Learned estimates of DFT results for known or invented materials (not calculations):

At the ML-r²SCAN with HSE06 band edges level, an O interstitial (Oᵢ) in CdP₄O₁₁ [#2] (remark: further charges may be stable) shows an E(0/−) - E_VBM of 2.57 eV.